Compound	Space group	Method	Result
Mg3N2 (trimagnesium dinitride)	No. 194	ML-DFT (r2SCAN)	ε_∞ (r2SCAN) 4.95
ThGeS4	No. 141	ML-DFT (r2SCAN)	ε_∞ (r2SCAN) 6.35
Be2SnGeP4	No. 82	ML-DFT (r2SCAN)	ε_∞ (r2SCAN) 9.8
Ba2Mg2O2TeSe	P3m1	ML-DFT (r2SCAN)	optical permittivity ε_opt 4.51
CuCd2TeO6	P1	ML-hybrid DFT (HSE06)	optical permittivity ε_opt 4.21
Tl2MoO4 (thallous molybdate)	No. 164	ML-hybrid DFT (HSE06)	optical permittivity ε_opt 4.04
Ca2GdTaO6	P21/c	ML-hybrid DFT (HSE06)	optical permittivity ε_opt 3.90
CdAu2SnS4	P-42c	ML-DFT (r2SCAN)	optical permittivity ε_opt 6.13
ScSnSbS5	No. 4	ML-hybrid DFT (HSE06)	optical permittivity ε_opt 7.46
Li3Ge2BF10	No. 23	ML-hybrid DFT (HSE06)	optical permittivity ε_opt 2.16
Be3ZnHgTe5	No. 1	ML-HSE06, on the structure from r²SCAN+rVV10	optical permittivity ε_opt 7.63
Ca7Mn2(OH)Se2S6Cl	No. 11	ML-DFT (r2SCAN)	ε_∞ (r2SCAN) 5.17
Al4GeO8	No. 26	ML-hybrid DFT (HSE06)	optical permittivity ε_opt 2.79
CaGe(BO3)2	No. 148	ML-hybrid DFT (HSE06)	optical permittivity ε_opt 2.99
NaGaSiO4	No. 186	ML-hybrid DFT (HSE06)	optical permittivity ε_opt 2.41
CsLaMgTe3	Cmcm	ML-DFT (r2SCAN)	ε_∞ (r2SCAN) 5.21
LiGaO2 (lithium metagallate)	No. 15	ML-hybrid DFT (HSE06)	optical permittivity ε_opt 3.34
Cs6Cr2MoF18	No. 127	ML-hybrid DFT (HSE06)	optical permittivity ε_opt 2.21
CsY2SbTe2	P-3m1	ML-DFT (r2SCAN)	ε_∞ (r2SCAN) 8.1
Sr2PbO4 (strontium orthoplumbate)	No. 55	ML-DFT (r2SCAN)	optical permittivity ε_opt 4.24
InNb3O9	No. 11	ML-hybrid DFT (HSE06)	optical permittivity ε_opt 4.84
Ba3As2S8	No. 164	ML-DFT (r2SCAN)	ε_∞ (r2SCAN) 5.08
Ba2SiSe4	No. 11	ML-hybrid DFT (HSE06)	optical permittivity ε_opt 4.97
Sr3Ga3NpSi2O14	No. 150	ML-DFT (r2SCAN)	optical permittivity ε_opt 3.34